Estimates, from a fitted model

Columns: ML-estimated dielectric constant; ML-estimated enthalpy of formation from the elements [eV/atom]; ML-estimated melting point [K]
YbNdO3 23.2, -3.75, 2591
OCl2 (space group I41/acd) 4.16, 0.02, 235
ZnTiF6 8.1, -3.26, 914
ScGaBi2O6 47.4, -2.10, 1476
GdTaGeO6 21.7, -3.00, 1912
LiSi0.1B0.9C 16.1, -0.46, 1694
LaNb0.98S0.02O4 19.4, -3.41, 1929
Ba0.54Ca0.46ZrO3 46.4, -3.68, 2684
Ba1.92Nd0.04B0.04MgTi0.75Ge1.25O7 12.7, -2.93, 1683
orthorhombic LaTaVO6 (space group #60) 31.0, -3.18, 1944
PF3 5.1, -2.43, 184
SrMnN3 17.2, -0.50, 1260
PbSi0.46Ti0.54S3 44.1, -0.93, 1138
SmRuNbO6 25.7, -2.61, 1770
Al0.98Ga0.02P 9.8, -0.80, 2272
CaVHO4 9.1, -2.52, 1267
tetragonal Ba2Nd0.8Tb0.2NbCe0.018O6.04 (space group #87) 42.7, -3.36, 2456
PbTi0.6Sn0.4O3 702, -2.15, 1459
Zn0.85Pt0.15I2 6.4, -0.63, 714
Ni3SeS6 12.0, -0.40, 1072
Cs4TiO4 9.6, -2.25, 1054
In6Fe4CuS14 14.7, -0.67, 1291
LiSn3Pt6CS19 12.8, -0.41, 1021
BaS2O7 7.6, -2.08, 784